# Properties predicted by machine learning for possibly hypothetical materials

Task: estimate the ML-DFT-r2SCAN result for Cu₂CoGa (P4/mmm, tetragonal).
Answer: ε_2^inter(3 eV) 12.5

Task: estimate the ML-DFT-r2SCAN result for Ca₂Ga₅As (R3m, rhombohedral).
Answer: atomization energy per atom with SOC 3.17 eV atom⁻¹